Surrogate-model predictions (not calculations):

ML-r2SCAN+rVV10 run on amorphous Ag–Ge–Te (14 at.% Ag, 36 at.% Ge and 50 at.% Te) (remark: a learned potential made the glass) finished: formation energy relative to the pure elements = 0.05 eV per atom
ML-HSE run on amorphous Ga–Sb–Te–Se (9 at.% Ga, 16 at.% Sb, 20 at.% Te and 55 at.% Se) (remark: a learned potential made the glass) finished: predicted band gap (tail states excluded) = 1.52 eV
ML-r2SCAN with HSE06 band edges run on AgZnInF6 [P-31c], interstitial H, in the growth that favours it most (remark: further charges may be stable) finished: defect formation energy with EF halfway between the VBM and CBM = 1.31 eV
an ML model of a dielectric-dependent hybrid+SOC run on SrZrO3/BiGa0.5In0.5O3 interface, coherently strained to (001)-oriented KTa0.75Nb0.25O3 (remark: this method failed a lab check) finished: conduction band lineup (BiGa0.5In0.5O3 measured from SrZrO3) = -1.14 eV
ML-r²SCAN run on SnAs3 [Pmm2], (100) slab finished: WF = 4.58 eV
ML-r²SCAN run on Sr2RhZn [Pnma] finished: predicted band gap Eg = 0.00 eV
ML-r2SCAN+U+rVV10 run on CrAgBr4 [P2/m], T = 300 K finished: lattice thermal conductivity without isotope scattering = 1.50 W/(m·K)
ML-GGA-PBEsol run on Ru2Ti [Fd-3m] finished: shear elastic modulus = 66 GPa